# Learned estimates of DFT results for real and hypothetical materials (not calculations)

cadmium in aluminum at 450 K
functional: ML-r2SCAN
free energy of segregation to grain boundaries: -0.39 eV

In0.875Al0.125As0.5P0.5/Ga0.6875Al0.3125P grown on InSb(110)
functional: ML-HSE06 with spin–orbit coupling
remark: this method failed a lab check
electron barrier from the first layer into the second: -0.03 eV